Estimated by a model fitted to DFT

ML-estimated HSE06 run on Hf1 O2 (Pca21, #29), Cr-Nb pair (Cr(i)–Nb(Hf)) finished: binding energy (positive if they attract) (Nb_Hf(+1) + Cr_i(+1) → Nb_Hf–Cr_i(+2)) = 0.17 eV